Rough figures, taken from calculations and perturbed at random

According to approximate HSE06, Si-site B next to N-site C in beta-N₄Si₃ (space group P6₃/m, No. 176) has a binding energy for B_Si′ + C_N′ -> (B_Si-C_N)′′ (energy released on pairing) of -0.57 eV.
According to approximate HSE06, F on O's site next to interstitial N in monoclinic HfO2 (space group P21/c) (remark: F_O–N_i can rearrange into a lower defect; N_i can rearrange into a lower defect) has a binding energy for F_O• + Nᵢ•• -> (F_O-Nᵢ)••• (energy released on pairing) of 0.08 eV.
At the approximate HSE06 level, Si-site Al next to Si-site C in alpha-quartz O₂Si (space group P3₂21, No. 154) shows a (0/-1) level relative to the valence band maximum of 1.85 eV.
At the approximate HSE06 level, Si-site vanadium next to a C interstitial in 4H-CSi (space group P6₃mc, No. 186) (remark: at or just beyond a band edge in HSE06) shows a (-1/-2) level's depth below the conduction band minimum of -0.18 eV.
According to approximate HSE06, Y on Hf's site next to interstitial H in HfZrO4 (space group Pc) (an ordered alloy) has a binding energy for neutral pair from neutral constituents (energy released on pairing) of 5.36 eV.
According to approximate HSE06, O-site N next to an O vacancy defect in alpha-Al₂O₃ (space group R-3c, No. 167) has a (+4/+3) level relative to the valence band maximum of 0.99 eV.
At the approximate HSE06 level, O-site C next to In-site Zn in bixbyite In₂O₃ (remark: C_O–Zn_In(+5) may not be converged; C_O(+6) may not be converged; the host may rearrange around Zn_In(+1)) shows a binding energy for Fermi level at the host's own trapped hole's level (energy released on pairing) of 2.65 eV.
According to approximate HSE06, Be on Ga's site next to a vacancy of Sb in zinc-blende GaSb (space group F-43m) (remark: v_Sb can rearrange into a lower defect) has a binding energy for Be_Ga′ + Vac_Sb• + 2 h⁺ -> (Be_Ga-Vac_Sb)•• (energy released on pairing) of 0.75 eV.
At the approximate HSE06 level, O-site F next to an O vacancy defect in monoclinic O₂Zr shows a (0/-1) level's depth below the conduction band minimum of 0.06 eV.
At the approximate HSE06 level, Zn-site Li next to Zn-site Li in zincite (OZn) shows a (-1/-2) level relative to the valence band maximum of 1.15 eV.
According to approximate HSE06, Be on Ga's site next to interstitial Li in zinc-blende GaAs (space group F-43m) has a binding energy for neutral pair from neutral constituents (energy released on pairing) of 1.75 eV.
At the approximate HSE06 level, In-site Cd next to In-site Mg in cubic InP (space group F-43m, No. 216) shows a binding energy for EF = Ev + Eg/2 (energy released on pairing) of -0.52 eV.
According to approximate HSE06, Al-site Si next to a N vacancy defect in wurtzite AlN (space group P6₃mc, No. 186) has a (0/-1) level relative to the valence band maximum of 4.6 eV.
According to approximate HSE06, S-site Se next to H at an interstitial site in molybdenite (MoS₂) (space group P6₃/mmc, No. 194) has a (+1/0) level relative to the valence band maximum of 1.05 eV.
According to approximate r²SCAN, Ge migration by the interstitial mechanism in HfSiO4 (space group I41/amd) (zircon-type, charge 0) (remark: The lowest form's or the saddle's largest moves, in the smaller cell and then in HSE06, add up to over 0.8 Å, so HSE06's value is less sure) has a migration energy (Em) parallel to [0 0 1] of 0.09 eV.
According to approximate HSE06, O-site N next to a Zn vacancy defect in monoclinic GaInO₄Zn (space group P2/m, No. 10) (chemically ordered alloy) (remark: N_O–v_Zn(-3) can rearrange into a lower defect; N_O–v_Zn can rearrange into a lower defect; at or just beyond a band edge in HSE06) has a (-2/-3) level relative to the valence band maximum of 3.5 eV.
According to approximate r²SCAN, migration of the Ti interstitial in bixbyite O₃Sc₂ (space group Ia-3, No. 206) (doubly positive, unpaired electrons: 2) has a migration barrier in all three dimensions of 2.14 eV.
At the approximate HSE06 level, F-site O next to F-site O in alpha-CaF₂ shows a (+2/+1) level relative to the valence band maximum of 2.15 eV.
According to approximate r²SCAN, migration of the Mo interstitial in zinc-blende TeZn (space group F-43m, No. 216) (net charge 0) (remark: The search reached its limit of time before it had tried every likely hop, so a lower path is likelier than usual; At the highest saddle the closed shell isn't the lowest electronic state; If the spin changes on the way, to 4 unpaired electrons, the barrier in r2SCAN could be as low as 0.58 eV; If the spin changes on the way, to 4 unpaired electrons, the barrier in HSE06 could be as low as 0.59 eV; If the spin changes on the way, to 2 unpaired electrons, the barrier in r2SCAN in the smaller cell could be as low as 1.16 eV) has a migration barrier in all three dimensions of 1.67 eV.
At the approximate r²SCAN level, the N–vacancy pair moving on the O sublattice in hexagonal La₂O₃ (space group P-3m1, No. 164) (singly negative) (remark: At the highest saddle the closed shell isn't the lowest electronic state) shows a migration barrier in the (0 0 1) plane of 1.38 eV.
At the approximate HSE06 level, N-site C in hexagonal BN shows a (0/-1) level relative to the valence band maximum of 2.68 eV.
According to approximate HSE06, B on Ge's site next to interstitial O in diamond-cubic Ge (space group Fd-3m) has a binding energy for n-type limit, EF = Ec (energy released on pairing) of 0.73 eV.
At the approximate HSE06 level, As-site S next to H at an interstitial site in CuAu-I ordered In₀.₅Ga₀.₅As (space group P-4m2, No. 115) (chemically ordered alloy) shows a binding energy for neutral pair from neutral constituents (energy released on pairing) of 0.41 eV.
According to approximate HSE06, Al on Ga's site next to Li on Ga's site in wurtzite GaN (space group P63mc) has a binding energy for Al_Ga× + Li_Ga• -> (Al_Ga-Li_Ga)• (energy released on pairing) of -0.13 eV.
According to approximate HSE06, substitutional Al next to substitutional Al in c-Si has a binding energy for Al_Si′ + Al_Si′ -> (Al_Si-Al_Si)′′ (energy released on pairing) of -0.83 eV.
According to approximate r²SCAN, the Sn–vacancy pair moving on the Co sublattice in hcp Co (space group P6₃/mmc, No. 194) has a migration barrier in all three dimensions of 0.96 eV.
According to approximate HSE06, substitutional Mg next to substitutional N in cubic diamond (C) has a binding energy for Mg_C′′ + N_C• -> (Mg_C-N_C)′ (energy released on pairing) of 4.63 eV.
According to approximate HSE06, Na on Cd's site next to interstitial H in zinc-blende CdTe (space group F-43m) has a binding energy for neutral pair from neutral constituents (energy released on pairing) of 2.38 eV.
At the approximate HSE06 level, Ti-site Al in rutile O₂Ti (remark: sensitive to the host's soft mode) shows a (0/-1) level's depth below the conduction band minimum of 3.23 eV.
At the approximate HSE06 level, a sulfur divacancy in zinc-blende SZn (space group F-43m, No. 216) shows a (+2/0) level relative to the valence band maximum of 1.56 eV.
At the approximate HSE06 level, O-site N next to Ge-site Si in quartz-type GeO₂ (remark: the host may rearrange around N_O–Si_Ge(+2); the host may rearrange around N_O(+2)) shows a binding energy for Fermi level at the host's own trapped hole's level (energy released on pairing) of -0.01 eV.
At the approximate HSE06 level, Si-site As next to Ge-site P in zinc-blende Si₀.₅Ge₀.₅ (chemically ordered alloy) (remark: As_Si–P_Ge(+2) can rearrange into a lower defect; As_Si–P_Ge can rearrange into a lower defect) shows a binding energy for p-type limit, EF = Ev (energy released on pairing) of -0.6 eV.